Machine-learning estimates, not calculations

compound, functional, remark, ideal work of separation (W_sep) [J/m²]
cubic ScPt(110)/monoclinic Nb₂Se₃(101̄) stack, ML-estimated r2SCAN+rVV10, -, 1.37
P21/c MoO2(10-1) on Fm-3m Cu(111), ML-estimated r2SCAN+rVV10, -, 1.33
hexagonal WB₂(0001)/rhombohedral Ga₃PO₇(112̄0) stack, ML-estimated r2SCAN+rVV10, this method failed a lab check: work of separation, 3.25
P4/mmm FePt(100) on P6/mmm YSi2(10-11), ML-estimated r2SCAN+rVV10, -, 3.64
I-43m Pd16S7(110) on R-3m RbLaS2(10-14), ML-estimated r2SCAN+rVV10, this method failed a lab check: work of separation, 1.25
anti-ThCr2Si2-type Gd₂BiO₂(101)/orthorhombic Y₃Ge₅(010) stack, ML-estimated r2SCAN+rVV10, -, 1.33
hcp Os(0001)/palmierite-type Ba₃V₂O₈(0001) stack, ML-estimated r2SCAN+rVV10, this method failed a lab check: work of separation, 0.49
fcc Rh(110)/cubic TiCoSb(110) stack, ML-estimated r2SCAN+rVV10, this method failed a lab check: work of separation, 3.9
orthorhombic Pd₂B(010)/rhombohedral Bi(011̄5) stack, ML-estimated r2SCAN+rVV10, -, 1.4
cubic GeTe(110)/cubic FeSi(110) stack, ML-estimated r2SCAN+rVV10, -, 2.01
CsCl-type NdCd(100)/orthorhombic W₂C(010) stack, ML-estimated r2SCAN+rVV10, -, 3.84
hexagonal PbI₂(0001) [4H polytype]/orthorhombic YCuS₂(100) stack, ML-estimated r2SCAN+rVV10, -, 0.25
tetragonal TaP(101)/hexagonal NbN(101̄0) stack, ML-estimated r2SCAN+rVV10, -, 1.85
Pmmn Ag3Sn(021) on Pnma SnSe(100), ML-estimated r2SCAN+rVV10, this method failed a lab check: work of separation, 0.72
cubic SrHg(111)/rhombohedral PdCoO₂(011̄2) stack, ML-estimated r2SCAN+rVV10, -, 2.09
fcc Au(111)/trigonal Pr₂O₂S(011̄1) stack, ML-estimated r2SCAN+rVV10, this method failed a lab check: work of separation, 0.89
tetragonal Nb₅Te₄(110)/monoclinic Nb₂O₅(100) stack, ML-estimated r2SCAN+rVV10, this method failed a lab check: work of separation, 0.71
cubic YSe(100)/hexagonal NbAu₂(101̄1) stack, ML-estimated r2SCAN+rVV10, -, 2
tetragonal WSi₂(110)/cubic CoAl(111) stack, ML-estimated r2SCAN+rVV10, -, 4.93
P-31m Li2ZrF6(10-10) on P42/ncm AuBr(001), ML-estimated r2SCAN+rVV10, -, 0.18
tetragonal Sr₃Ti₂O₇(001)/cubic CsF(100) stack, ML-estimated r2SCAN+rVV10, -, 0.31
hexagonal SrAg₅(101̄0)/cubic ThN(100) stack, ML-estimated r2SCAN+rVV10, -, 1.87
rhombohedral Y₂C(0001)/rhombohedral RbIO₃(112̄0) stack, ML-estimated r2SCAN+rVV10, this method failed a lab check: work of separation, 6.07
cubic CoCr₂O₄(110)/orthorhombic antiperovskite Sr₃SiO(100) stack, ML-estimated r2SCAN+rVV10, -, 2.4